{"formula": "amorphous P66Al19Zr9Pd6 oxide", "xc": "ML-r2SCAN with HSE06's shift", "remark": "a learned potential made the glass; this method failed a lab check", "estimated Tauc band gap [eV]": 5.18}
{"formula": "amorphous Ta28S48Se24", "xc": "ML-r2SCAN with HSE06's shift", "remark": "a learned potential made the glass; this method failed a lab check", "estimated Tauc band gap [eV]": 2.01}
{"formula": "Ti₂₂.₁Al₈.₈Zr₂.₁Ga₂.₁O₆₄.₉ glass", "xc": "ML-r2SCAN with HSE06's shift", "remark": "a learned potential made the glass; this method failed a lab check", "estimated Tauc band gap [eV]": 4.13}
{"formula": "amorphous Si52B35Ca13 oxide", "xc": "ML-r2SCAN with HSE06's shift", "remark": "a learned potential made the glass; this method failed a lab check", "estimated Tauc band gap [eV]": 7.23}
{"formula": "Si₂₅.₁Ge₆.₂Ba₃.₁O₆₅.₆ glass", "xc": "ML-r2SCAN with HSE06's shift", "remark": "a learned potential made the glass; this method failed a lab check", "estimated Tauc band gap [eV]": 5.90}
{"formula": "amorphous Si67B16P13Mg4 oxide", "xc": "ML-r2SCAN with HSE06's shift", "remark": "a learned potential made the glass; this method failed a lab check", "estimated Tauc band gap [eV]": 7.75}
{"formula": "Si₂₇.₈La₁₀.₅B₃.₈O₁₉.₁N₃₈.₇ glass", "xc": "ML-r2SCAN with HSE06's shift", "remark": "a learned potential made the glass; this method failed a lab check", "estimated Tauc band gap [eV]": 4.23}
{"formula": "Si₃₆.₁Al₄O₂₃.₄N₃₆.₅ glass", "xc": "ML-r2SCAN with HSE06's shift", "remark": "a learned potential made the glass; this method failed a lab check", "estimated Tauc band gap [eV]": 5.02}
{"formula": "amorphous Te38In7Se55", "xc": "ML-r2SCAN with HSE06's shift", "remark": "a learned potential made the glass; this method failed a lab check", "estimated Tauc band gap [eV]": 0.82}
{"formula": "Nb₁₀.₂Si₉.₉Al₇.₂Zr₅.₆O₆₇.₂ glass", "xc": "ML-r2SCAN with HSE06's shift", "remark": "a learned potential made the glass; this method failed a lab check", "estimated Tauc band gap [eV]": 4.55}
{"formula": "Zr₁₂.₄Ge₁₀.₂Ta₉.₂O₆₈.₂ glass", "xc": "ML-r2SCAN with HSE06's shift", "remark": "a learned potential made the glass; this method failed a lab check", "estimated Tauc band gap [eV]": 5.02}
{"formula": "Lu₁₄.₉Al₁₂.₄P₉.₁O₆₃.₆ glass", "xc": "ML-r2SCAN with HSE06's shift", "remark": "a learned potential made the glass; this method failed a lab check", "estimated Tauc band gap [eV]": 6.23}
{"formula": "Al₁₁.₇Zr₉.₉Ti₇.₇La₇.₃O₆₃.₅ glass", "xc": "ML-r2SCAN with HSE06's shift", "remark": "a learned potential made the glass; this method failed a lab check", "estimated Tauc band gap [eV]": 4.56}
{"formula": "Si₂₆.₃Y₅Sr₄.₃O₆₄.₄ glass", "xc": "ML-r2SCAN with HSE06's shift", "remark": "a learned potential made the glass; this method failed a lab check", "estimated Tauc band gap [eV]": 6.62}
{"formula": "amorphous Y75Ba11Ta9Zn5 oxide", "xc": "ML-r2SCAN with HSE06's shift", "remark": "a learned potential made the glass; this method failed a lab check", "estimated Tauc band gap [eV]": 5.02}
{"formula": "Si₁₃.₉Al₁₃.₁Ge₈.₅O₆₄.₅ glass", "xc": "ML-r2SCAN with HSE06's shift", "remark": "a learned potential made the glass; this method failed a lab check", "estimated Tauc band gap [eV]": 5.24}